Estimates from a network trained on simulations for real and hypothetical materials

Within ML-r²SCAN, amorphous Fe65Co19Y16 (remark: a learned potential made the glass; the modulus is about 15% above a fully relaxed glass's) is found to have a Young's modulus of 103 GPa.